Estimates from a network trained on simulations for materials that may not exist (not simulated directly):

Within ML-r²SCAN, the (010) Li3Zn2Ca8B3O16 surface [Pc] is found to have an ionization energy of 4.65 eV.